Surrogate-model predictions

Be(0001) on a TiSi(001) substrate by ML-predicted r2SCAN+rVV10 (remark: this method has passed no lab check, and failed one on pairs that react) => work of separation W_sep 2.5 J m⁻²
Pd(111) on an YPO₄(100) substrate by ML-predicted r2SCAN+rVV10 (remark: this method failed a lab check: a work of adhesion's change between two substrates) => work of separation W_sep 0.8 J m⁻²
Pmmn Cu3Al(100) on P-3m1 Sb2Te(0001) by ML-predicted r2SCAN+rVV10 => work of separation W_sep 1 J m⁻²
film of CoAl(100) [Pm-3m] on NbP(101) [I4₁md] by ML-predicted r2SCAN+rVV10 => work of separation W_sep 5.1 J m⁻²
film of PrCd(100) [Pm-3m] on SiGe(110) [F-43m] by ML-predicted r2SCAN+rVV10 (remark: this method failed a lab check: work of separation) => work of separation W_sep 2.6 J m⁻²
Fm-3m Cu(100) on P63mc CdSe(10-10) by ML-predicted r2SCAN+rVV10 (remark: this method failed a lab check: work of separation) => work of separation W_sep 1.2 J m⁻²
film of RuS₂(100) [Pa-3] on Cu₂O(110) [Pn-3m] by ML-predicted r2SCAN+rVV10 => work of separation W_sep 1.1 J m⁻²
film of Cd(10-10) [P6₃/mmc] on ZrN(100) [Fm-3m] by ML-predicted r2SCAN+rVV10 => work of separation W_sep 1.4 J m⁻²
film of Mg₂Ge(111) [Fm-3m] on Nd₂O₃(0001) [P-3m1] by ML-predicted r2SCAN+rVV10 => work of separation W_sep 0.9 J m⁻²
film of CaHBr(001) [P4/nmm] on SnO(001) [P4/nmm] by ML-predicted r2SCAN+rVV10 => work of separation W_sep 0.3 J m⁻²
film of ZrB₁₂(110) [Fm-3m] on TiSi₂(021) [Cmcm] by ML-predicted r2SCAN+rVV10 => work of separation W_sep 2.9 J m⁻²
film of Cr₅B₃(101) [I4/mcm] on LaH₂(110) [Fm-3m] by ML-predicted r2SCAN+rVV10 => work of separation W_sep 2.6 J m⁻²
film of Co(10-10) [P6₃/mmc] on V₂C(010) [Pbcn] by ML-predicted r2SCAN+rVV10 => work of separation W_sep 4.5 J m⁻²
film of ZrTe₃(001) [P2₁/m] on BaZnOS(110) [Cmcm] by ML-predicted r2SCAN+rVV10 (remark: this method failed a lab check: work of separation) => work of separation W_sep 0.5 J m⁻²
Fd-3m Ge(111) on P63/mmc MoSe2(0001) by ML-predicted r2SCAN+rVV10 => work of separation W_sep 0.5 J m⁻²
Pm-3m NiAl(110) on C2/c CaGa4O7(110) by ML-predicted r2SCAN+rVV10 (remark: this method failed a lab check: work of separation) => work of separation W_sep 2 J m⁻²
P21/c Co2Al9(001) on Pm-3m NiAl(110) by ML-predicted r2SCAN+rVV10 => work of separation W_sep 3 J m⁻²
film of Zr₅Te₆(11-20) [P-3m1] on SrZn₂P₂(0001) [P-3m1] by ML-predicted r2SCAN+rVV10 (remark: this method failed a lab check: work of separation) => work of separation W_sep 1.3 J m⁻²
film of BP(100) [F-43m] on CuSbS₂(001) [Pnma] by ML-predicted r2SCAN+rVV10 => work of separation W_sep 1.6 J m⁻²
film of LaZn₅(10-10) [P6/mmm] on MnPt(110) [P4/mmm] by ML-predicted r2SCAN+rVV10 => work of separation W_sep 3.2 J m⁻²
P42/mnm RuO2(100) on Fm-3m NbC(100) by ML-predicted r2SCAN+rVV10 => work of separation W_sep 1.6 J m⁻²
film of TiGe₂(111) [Fddd] on Pt₂Ge(10-10) [P-62m] by ML-predicted r2SCAN+rVV10 => work of separation W_sep 2.7 J m⁻²
Pm-3m BaNbO3(111) on P63/mmc Ti2AlN(0001) by ML-predicted r2SCAN+rVV10 => work of separation W_sep 2.5 J m⁻²
film of HfO₂(111) [Fm-3m] on MgS(100) [Fm-3m] by ML-predicted r2SCAN+rVV10 => work of separation W_sep 0.6 J m⁻²